Learned estimates of DFT results for real and hypothetical materials (not simulated directly).

compound, symmetry, system, functional, remark, result
amorphous Si28B27Al24La21 oxide, -, -, ML-r²SCAN with HSE06's shift, a learned potential made the glass; this method failed a lab check, estimated Tauc gap energy ET 6.6 eV
monolayer BiOCl on Bi(01-12), -, -, ML-r²SCAN+rVV10 with HSE06 band edges, this method failed a lab check, n-type Schottky barrier height -0.2 eV
La3MnSe7Tl, P63, -, ML-HSE06, -, ε_inf 8.0
zinc orthotellurate(010) surface, P2221, from the bulk band edges, ML-r2SCAN, -, valence band maximum below the vacuum level 7.2 eV
C8H16N2O6Zn, P21/c, -, ML-HSE06, -, estimated band gap 5.8 eV
In0.5Al0.125Ga0.375As/Hg0.625Mg0.375Se on InP(110), -, -, ML-HSE06+SOC, this method failed a lab check, band offset VBM(In0.5Al0.125Ga0.375As) − VBM(Hg0.625Mg0.375Se) 0.5 eV
Hf2Ta12Zn15Ga5Au3, Cmc21, -, ML-PBEsol, -, bulk resistivity at room temperature 64 uOhm cm
Sn7Ti3(510) surface, C2/m, -, ML-r2SCAN, -, E_vac − EF 4.2 eV